AgBe2AlS4 [Pc, #7], neutral sulfur monovacancy, in the sulfur-rich limit by ML-r2SCANh -> defect formation energy 3.42 eV